{"compound": "Al₃GaAs₄", "space_group": "P4̄3m", "system": "point defect V_Ga (q = 0), Ga-rich", "method": "ML-r²SCAN+rVV10", "formation energy [eV]": 4.3}
{"compound": "SrTiN₂", "space_group": "Pmmn", "system": "point defect V_N (q = 0), N-rich", "method": "ML-r²SCAN", "formation energy [eV]": 2.9}
{"compound": "Lu2MgS4", "space_group": "Fd-3m", "system": "neutral Mg vacancy, Mg-rich", "method": "ML-r²SCAN+rVV10", "formation energy [eV]": 6.4}
{"compound": "Hf₂PdS₄", "space_group": "C2/m", "system": "point defect V_S (q = 0), S-rich", "method": "ML-r²SCAN+rVV10", "formation energy [eV]": 3.1}
{"compound": "Ta₂Fe₄O₉", "space_group": "C2", "system": "point defect V_O (q = 0), O-rich", "method": "ML-r²SCAN+U", "formation energy [eV]": 5.5}
{"compound": "Be₄BO₄N", "space_group": "R3m", "system": "point defect V_N (q = 0), N-rich", "method": "ML-r²SCAN", "formation energy [eV]": 7.1}
{"compound": "Mg₂Si₅O₁₂", "space_group": "P2/c", "system": "point defect V_O (q = 0), O-rich", "method": "ML-r²SCAN", "formation energy [eV]": 5.6}
{"compound": "InHg₃Ti₄", "space_group": "P4/mmm", "system": "point defect V_Hg (q = 0), Hg-rich", "method": "ML-r²SCAN", "formation energy [eV]": 1.8}